Machine-learning estimates, not calculations

Within estimated r2SCAN+rVV10, Fm-3m Ir(100) on Fm-3m Ag(111) is found to have an ideal work of separation (W_sep) of 3.4 J/m^2.

Within estimated r2SCAN+rVV10, GaSb(100) on a PbSe(100) substrate is found to have an ideal work of separation (W_sep) of 0.7 J/m^2.

Within estimated r2SCAN+rVV10, NdOBr(001) on a Sr2TiO4(001) substrate is found to have an ideal work of separation (W_sep) of 0.3 J/m^2.

ThIr5(10-10) on a TaNi3(001) substrate was studied in estimated r2SCAN+rVV10, where its ideal work of separation (W_sep) equals 5.3 J/m^2.